Approximate values from a learned model for real and hypothetical materials (not first-principles results).

C16H13BrO6W (P2_12_12) / ML-r2SCAN+rVV10 / predicted SOC-corrected minimum direct gap 2.5 eV
bismuth niobate (Pnna), Co atom occupying a Bi lattice site / ML-r2SCAN, against HSE06's band edges / ionisation energy of the defect's deepest level with respect to the closer band edge 1.7 eV
I41/amd YSi2(001) on P-43m Cu3VSe4(100) / ML-r2SCAN+rVV10 with HSE06 band edges (remark: this method failed a lab check) / Schottky barrier Φ_p 1.0 eV
LaAl4Co5Cu5Au6 (Imm2) / ML-r2SCAN meta-GGA / predicted energy gap including spin-orbit interaction 0.0 eV